{"compound": "KSbO3/BaTiO3 heterojunction (substrate: SrGeO3(001))", "method": "an ML model of a dielectric-dependent hybrid + spin-orbit coupling", "remark": "this method failed a lab check", "electron barrier from the first layer into the second [eV]": 2.21}
{"compound": "SrTiO3/CaSnO3 on CaSnO3(001)", "method": "an ML model of a dielectric-dependent hybrid + spin-orbit coupling", "remark": "this method failed a lab check", "electron barrier from the first layer into the second [eV]": 0.46}
{"compound": "YxBi1−xScO3 (x = 0.5)/SrxPb1−xHfO3 (x = 0.5) heterojunction (substrate: BiIn0.75Lu0.25O3(001))", "method": "an ML model of a dielectric-dependent hybrid + spin-orbit coupling", "remark": "this method failed a lab check", "electron barrier from the first layer into the second [eV]": 0.18}
{"compound": "SrSnO3/BaxCa1−xSnO3 (x = 0.5) heterojunction (substrate: SrHf0.75Ti0.25O3(001))", "method": "an ML model of a dielectric-dependent hybrid + spin-orbit coupling", "remark": "this method failed a lab check", "electron barrier from the first layer into the second [eV]": -0.34}
{"compound": "β-Al0.75In0.5Ga0.75O3/β-Al0.75In0.25GaO3 on β-AlGaO3(−201)", "method": "an ML model of a dielectric-dependent hybrid + spin-orbit coupling", "remark": "this method failed a lab check", "electron barrier from the first layer into the second [eV]": 0.39}
{"compound": "SrSnO3/Ba0.5Sr0.5Zr0.75Sn0.25O3 on SrHfO3(001)", "method": "an ML model of a dielectric-dependent hybrid + spin-orbit coupling", "remark": "this method failed a lab check", "electron barrier from the first layer into the second [eV]": 2.07}
{"compound": "PbHfxSn1−xO3 (x = 0.75)/LaScO3 heterojunction (substrate: BaHf0.75Ti0.25O3(001))", "method": "an ML model of a dielectric-dependent hybrid + spin-orbit coupling", "remark": "this method failed a lab check", "electron barrier from the first layer into the second [eV]": 2.06}
{"compound": "β-(AlxGa1−x)2O3 (x = 0.625)/β-Al0.5In0.25Ga1.25O3 heterojunction (substrate: β-AlGaO3(001))", "method": "an ML model of a dielectric-dependent hybrid + spin-orbit coupling", "remark": "this method failed a lab check", "electron barrier from the first layer into the second [eV]": -1.05}
{"compound": "Ba0.5Sr0.5Hf0.75Ti0.25O3/KNbO3 heterojunction (substrate: BiIn0.75Lu0.25O3(001))", "method": "an ML model of a dielectric-dependent hybrid + spin-orbit coupling", "remark": "this method failed a lab check", "electron barrier from the first layer into the second [eV]": -1.49}
{"compound": "KNbO3/AgNbO3 heterojunction (substrate: K0.5Ag0.5Nb0.75Sb0.25O3(001))", "method": "an ML model of a dielectric-dependent hybrid + spin-orbit coupling", "remark": "this method failed a lab check", "electron barrier from the first layer into the second [eV]": 0.03}
{"compound": "β-Al1.25Ga0.75O3/β-Al1.5Ga0.5O3 on β-AlGaO3(−201)", "method": "an ML model of a dielectric-dependent hybrid + spin-orbit coupling", "remark": "this method failed a lab check", "electron barrier from the first layer into the second [eV]": 0.19}
{"compound": "Ca0.5Pb0.5Zr0.75Hf0.25O3/KTaO3 heterojunction (substrate: KNbO3(001))", "method": "an ML model of a dielectric-dependent hybrid + spin-orbit coupling", "remark": "this method failed a lab check", "electron barrier from the first layer into the second [eV]": -1.73}
{"compound": "LaScO3/SrSnxTi1−xO3 (x = 0.75) heterojunction (substrate: KNbO3(001))", "method": "an ML model of a dielectric-dependent hybrid + spin-orbit coupling", "remark": "this method failed a lab check", "electron barrier from the first layer into the second [eV]": -1.35}
{"compound": "KNbO3/SrxPb1−xTiO3 (x = 0.5) heterojunction (substrate: PbSn0.5Ti0.5O3(001))", "method": "an ML model of a dielectric-dependent hybrid + spin-orbit coupling", "remark": "this method failed a lab check", "electron barrier from the first layer into the second [eV]": 0.56}
{"compound": "YGaxLu1−xO3 (x = 0.75)/SrHfxSn1−xO3 (x = 0.25) heterojunction (substrate: GdScO3(001))", "method": "an ML model of a dielectric-dependent hybrid + spin-orbit coupling", "remark": "this method failed a lab check", "electron barrier from the first layer into the second [eV]": -1.24}
{"compound": "Ba0.5Ca0.5Hf0.25Ti0.75O3/LaAlxSc1−xO3 (x = 0.5) heterojunction (substrate: K0.5Ag0.5Ta0.75Sb0.25O3(001))", "method": "an ML model of a dielectric-dependent hybrid + spin-orbit coupling", "remark": "this method failed a lab check", "electron barrier from the first layer into the second [eV]": 2.73}